Compound; Space group; Functional; Maximum phonon wavenumber [cm-1]
tetragonal Ca2SiGe2S2O13; P4_2nm, #102; ML-r²SCAN; 1170
orthorhombic YMg3Ni; Cmcm, #63; ML-r²SCAN; 294
BaSr2Ge5Pd5; P4/mnc; ML-r²SCAN; 215
monoclinic C10H10I4MnN2; C2/c, #15; ML-r2SCAN+rVV10; 3281
tetragonal BaMn2Sb2; I4/mmm, #139; ML-r2SCAN+rVV10; 215
monoclinic Ag2CaSiSe3S; Cm, #8; ML-r²SCAN; 508
trigonal SrMgGe4; P3_221, #154; ML-r²SCAN; 298
LiCrV4O12; C2/c; ML-r²SCAN; 1059
orthorhombic CaZn2O3; Imm2, #44; ML-r²SCAN; 605
orthorhombic Na3Bi4Sb2Se8; Imma, #74; ML-r²SCAN; 192
monoclinic BiBr3; P2_1/c, #14; ML-r2SCAN+rVV10; 181
monoclinic V(O2)3; C2/c, #15; ML-r²SCAN; 1675
monoclinic Ba2CdSbN; P2_1/m, #11; ML-r2SCAN+rVV10; 539
cubic Lu3NbHgAsN; Pm-3m, #221; ML-r²SCAN; 506
hexagonal Ra5V3O12F; P6_3/m, #176; ML-r²SCAN; 908
sibirskite (CaBO2(OH)); -; ML-r²SCAN; 3228